These calculated values have been blurred a little, so none is exact

approximate HSE06 predicts that a complex of the Sn-on-Ga substitution and the Mg_Ga substitutional defect at nearest-neighbour separation in wurtzite GaN [P63mc] has a Fermi-level-dependent binding energy at the valence band's top of 0.24 eV.